formula & symmetry & system & theory & remark & result \\
\hline
amorphous Zr0.39Sn0.29In0.18Zn0.14O1.77 & - & - & ML-r²SCAN & a learned potential made the glass & ε(0) 18.0 \\
Cu3Ga3Ge2O10 & P21, no. 4 & - & ML-r²SCAN & - & formation enthalpy -1.53 eV/atom \\
GaN (000-1) covered by ScNiGa2 & - & - & ML-r2SCAN with HSE06 band edges & this method failed a lab check & n-SBH 0.74 eV \\
amorphous hafnium aluminum oxynitride (Al/(Hf+Al) = 0.38, N/(N+O) = 0.05) & - & - & ML-r2SCAN with HSE06's shift & a learned potential made the glass; this method failed a lab check & predicted Tauc band gap 4.92 eV \\
PtSrF6 & P-1, no. 2 & - & ML-r²SCAN & without LO-TO splitting & highest phonon wavenumber at q = 0 (without LO–TO splitting) 619 cm-1 \\
HfMg3N4 & P-3m1 & - & ML-r2SCAN, quasi-harmonic to first order & - & r2SCAN-calculated average linear thermal expansivity at T = 300 K 9.2 10⁻⁶/K \\
HfS2 (0001) contacted by YGe3 (021) & - & - & ML-r2SCAN+rVV10 with HSE06 band edges & this method failed a lab check & n-SBH 0.25 eV \\
amorphous Ti62B24Pt14 oxide & - & - & ML-r2SCAN+rVV10 & a learned potential made the glass & E-modulus 93 GPa \\
YSbTe5 & Immm, no. 71 & - & ML-r2SCAN+rVV10 & - & formation enthalpy -0.59 eV/atom \\
Y2PbO5 & Pnma, no. 62 & - & ML-r²SCAN & - & predicted band gap 1.89 eV \\
nitrogen in palladium at 700 K & - & - & ML-r²SCAN & - & grain-boundary segregation free energy ΔG_seg -0.34 eV \\
Ag3Mo on amorphous SiO2 & - & - & ML-r²SCAN & a learned potential made the glass & rigid work of separation 0.20 J/m² \\
AuSi2 & Fm-3m, no. 225 & Si vacancy (Vac_{Si}) diffusion, path: the easiest & ML-r2SCAN on a learned potential's paths & - & migration barrier 0.52 eV \\
amorphous Li0.51W0.49O1.72 & - & - & ML-r²SCAN & a learned potential made the glass & ε(0) 10.2 \\
TiAl (101)–polar orthorhombic hafnia-structured HfO2 (210) interface & - & - & ML-r2SCAN+rVV10 with HSE06 band edges & - & n-SBH 1.85 eV \\
Al6Cu7Ge2 (100) & Fd-3m, no. 227 & - & an ML model of the study of adsorption in HSE06 (starting from r2SCAN's structures) & - & adsorption energy E_ads of COOH calculated with the HSE06 hybrid functional -1.07 eV \\